Estimated by a model fitted to DFT

Interstitial W diffusion in GeO2 [P3121] (α-quartz, charge 0) was studied in ML-estimated r2SCAN, where its migration barrier equals 1.54 eV. Within ML-estimated HSE06, migration of interstitial Zr in BAs [F-43m] (zinc-blende, charge +4) is found to have a migration barrier of 2.96 eV.